# Properties predicted by machine learning for materials that may not exist

[ML-DFT (r2SCAN)] rhombohedral C₅Sn₃Ti₂O₁₅ (space group R3m): estimated electronic band gap = 2.32 eV
[ML-DFT (r2SCAN)] (001)-oriented monoclinic GeCoGa surface (space group P2₁/c): WF = 4.50 eV
[an ML model of a dielectric-dependent hybrid with spin–orbit coupling] SrSnₓTi₁₋ₓO₃ (x = 0.75)/potassium niobate on a (001) SrSn₀.₇₅Ti₀.₂₅O₃ substrate (remark: this method failed a lab check): hole barrier from the first layer into the second layer = -0.52 eV
[ML-DFT (r2SCAN)] a-Zr₀.₅₉Si₀.₀₇B₀.₃₄ (remark: a learned potential made the glass; the modulus is about 15% above a fully relaxed glass's): modulus of elasticity = 136 GPa
[ML-DFT (r2SCAN)] amorphous zirconia with an Al₃Ca metal gate (remark: a learned potential made the glass): unrelaxed W_sep = 2.08 J m-2
[ML-hybrid DFT (HSE06)] cubic Cr₄Mn₃PuO₁₂ (space group Im3̄): estimated electronic band gap = 2.55 eV
[ML-DFT (r2SCAN)] crystalline Nb3VN4 on amorphous ZrO2 with 4.5 O/nm² between them (remark: a learned potential made the glass): unrelaxed W_sep = 4.21 J m-2
[ML-DFT (r2SCAN)] rhombohedral SnTi₃Y₄O₁₄ (space group R3̄m): low-frequency dielectric constant = 70
[ML-r2SCAN with hybrid band edges] amorphous TbNbO4 on Si (remark: a learned potential made the glass; this method failed a lab check; 4f levels left out): electron tunneling barrier = 0.69 eV
[ML-r2SCAN and r2SCAN+rVV10] monoclinic ZnCl₂·2H₂O (space group C2/c): high-frequency dielectric constant = 2.64
[ML-r2SCAN+U] TiCo2O6 (space group P42/mnm): bulk modulus B = 247 GPa
[ML-RPBE] Hf4Se3 (space group C2/c), (001) surface: E_ads(C) from RPBE = 1.83 eV